Predictions of a model fitted to DFT for real and hypothetical materials (not calculations).

ML-r2SCAN+rVV10 run on non-crystalline Se-Sc-Te (24 at.% Sc and 12 at.% Te, balance Se) (remark: a learned potential made the glass) finished: formation energy E_f = -0.82 eV per atom
ML-r2SCAN+rVV10 run on non-crystalline HfMgAlON (21.9 at.% Hf, 13.7 at.% Mg, 10 at.% Al, 17.9 at.% O and 36.4 at.% N) (remark: a learned potential made the glass) finished: formation energy E_f = -2.08 eV per atom
ML-r2SCAN+rVV10 run on non-crystalline B-doped Lu₂O₃ (14 cation % B) (remark: a learned potential made the glass) finished: formation energy E_f = -3.58 eV per atom
ML-r2SCAN+rVV10 run on amorphous Ta14Se56Zr30 (remark: a learned potential made the glass) finished: formation energy E_f = -1.14 eV per atom
ML-r2SCAN run on a-Fe-Co-B (37 at.% Co and 5 at.% B, balance Fe) (remark: a learned potential made the glass) finished: formation energy E_f = 0.06 eV per atom
ML-r2SCAN+rVV10 run on amorphous Te42Al23Y22Zr13 oxide (remark: a learned potential made the glass) finished: formation energy E_f = -2.47 eV per atom
ML-r2SCAN+rVV10 run on non-crystalline indium tungsten zinc oxide (In₀.₅₁W₀.₂₆Zn₀.₂₃O₁.₇₇₅) (remark: a learned potential made the glass) finished: formation energy E_f = -1.92 eV per atom
ML-r2SCAN+rVV10 run on amorphous Zn79Ga15In6 oxide (remark: a learned potential made the glass) finished: formation energy E_f = -1.63 eV per atom
ML-r2SCAN+rVV10 run on amorphous Zr33La28Si24Y15 oxide (remark: a learned potential made the glass) finished: formation energy E_f = -3.59 eV per atom
ML-r2SCAN+rVV10 run on non-crystalline silicon potassium boron oxide (Si₀.₆₂K₀.₂₃B₀.₁₅O₁.₅₈) (remark: a learned potential made the glass) finished: formation energy E_f = -2.81 eV per atom
ML-r2SCAN+rVV10 run on non-crystalline Te-Ag-In (39 at.% Ag and 16 at.% In, balance Te) (remark: a learned potential made the glass) finished: formation energy E_f = -0.15 eV per atom
ML-r2SCAN+rVV10 run on amorphous As49Ge15Se36 (remark: a learned potential made the glass) finished: formation energy E_f = -0.02 eV per atom